Estimates, from a fitted model

Columns: ML-estimated characteristic Debye temperature [K]; ML-estimated thermal conductivity [W/(m K)]
Er2Mn3Cu9P7 = 336 2.35
Nb2Pt3I12Cl10 = 122 0.89
Mo1.3Nd0.7C = 367 14.8
Nb2GaMo = 358 18.8
TbCuGe (P6/mmm) = 320 12.8
Mn3Si2Se6 = 200 3.07
NdSi2Ir = 312 20.0
CaLi2O2 = 720 12.0
YbNiC2 = 413 10.6
LuAs2Au = 202 11.9
Sb5GeB2 = 263 8.8
TmNi4Si2 = 414 13.9
B1.29Mo5P1.71 = 481 18.0
Ce5Sn2CdPd5 = 195 5.9
SrAg3P (P4/nmm) = 220 14.5
CeSrGe4 = 245 7.1
LaGe3 = 288 18.0
V3Cl2 = 299 4.59
EuPd2Si1.9Ge0.1 = 268 18.9
CaNiAs = 308 16.7
Al4V2Te8 (R-3, #148) = 192 1.71
GaGe4Mn2Sn = 327 8.2
MgTaTiS (Im-3m) = 333 16.0
TaGe12 = 334 15.3
CsKZrTe3 = 130 0.62
CsEuBi = 115 0.97
YAl1.8Ge0.2Pd5 = 327 25.7
BPt3Se2 = 184 10.2
CuBi3 = 119 11.8
LuZn2Re = 268 18.2
Nb4.293Ta0.477Te4 (I4/m, #87) = 242 3.32
Rb2Lu2Ti3O10 = 425 1.71